Estimates for ideal, clean interfaces

Nb5Ge3(110) (I4/mcm)/NiB(010) (Cmcm) by surrogate r2SCAN+rVV10 => work of separation 3.4 J/m²
ThN(100) (Fm-3m)/AgTcO4(001) (I41/a) by surrogate r2SCAN+rVV10 (remark: this method failed a lab check: work of separation) => work of separation 4.4 J/m²
R-3m Sb2Te3(0001) on F-43m ZnTe(110) by surrogate r2SCAN+rVV10 => work of separation 0.2 J/m²
LiF(100) (Fm-3m)/BaZrN2(001) (P4/nmm) by surrogate r2SCAN+rVV10 => work of separation 0.5 J/m²
TaB2(10-12) (P6/mmm)/NbAs2(20-1) (C2/m) by surrogate r2SCAN+rVV10 => work of separation 2.9 J/m²
Co2FeAl(110) (Fm-3m)/Tl2PtCl6(110) (Fm-3m) by surrogate r2SCAN+rVV10 (remark: this method failed a lab check: work of separation) => work of separation 1.3 J/m²
Ir(111) on Al-ended Ti2AlC(0001) (211 MAX structure) by surrogate r2SCAN+rVV10 (remark: this method has passed no lab check, and failed one on pairs that react) => work of separation 4.9 J/m²
TiGa3(101) (I4/mmm)/PtSe2(0001) (P-3m1) by surrogate r2SCAN+rVV10 => work of separation 1.1 J/m²
MnPt(110) (P4/mmm)/PbTi3O7(001) (P21/m) by surrogate r2SCAN+rVV10 (remark: this method failed a lab check: work of separation) => work of separation 1.5 J/m²
Pm-3m AuZn(100) on P6422 TaSi2(0001) by surrogate r2SCAN+rVV10 => work of separation 2.7 J/m²
WSi2(110) (I4/mmm)/K3Bi(0001) (P63/mmc) by surrogate r2SCAN+rVV10 (remark: this method failed a lab check: work of separation) => work of separation 0.9 J/m²
Fe(110) (Im-3m)/NiSb2(110) (Pnnm) by surrogate r2SCAN+rVV10 => work of separation 3.2 J/m²
P6/mmm ThIr5(0001) on Pm-3m TbHg(111) by surrogate r2SCAN+rVV10 => work of separation 4.7 J/m²
GaSe(0001) (P-6m2)/CaPtO3(010) (Cmcm) by surrogate r2SCAN+rVV10 => work of separation 0.7 J/m²
Zn(0001) (P63/mmc)/K3Sb(0001) (P63/mmc) by surrogate r2SCAN+rVV10 (remark: this method failed a lab check: work of separation) => work of separation 0.6 J/m²
Ti3O(10-11) (P-31c)/HfO2(001) (P42/nmc) by surrogate r2SCAN+rVV10 (remark: this method failed a lab check: work of separation) => work of separation 2.5 J/m²